Machine-learning estimates, not calculations

Task: estimate the ML-estimated HSE06 hybrid DFT result for the Se–O complex (Se$_{Si}$–O$_{C}$) in 4H-SiC [P6$_{3}$mc].
Answer: complex binding energy for E$_{F}$ at the VBM (positive = bound) -1.81 eV

Task: estimate the estimated HSE06 hybrid DFT result for the O–Ni complex (O$_{Hf}$–Ni$_{Hf}$) in monoclinic HfO$_{2}$ [P2$_{1}$/c] (remark: shallow levels aren't counted).
Answer: E(5-/6-) - E$_{VBM}$ 4.82 eV

Q: What does ML-estimated r2SCAN meta-GGA give for Au migration by the interstitial mechanism in Si [Fd-3m] (diamond-cubic, charge 0)?
A: The migration barrier is 0.31 eV.

Task: estimate the ML-estimated HSE06 hybrid DFT result for the W–As complex (W$_{Al}$–As$_{Al}$) in theta-Al$_{2}$O$_{3}$.
Answer: complex binding energy for E$_{F}$ at the VBM (positive = bound) -2.53 eV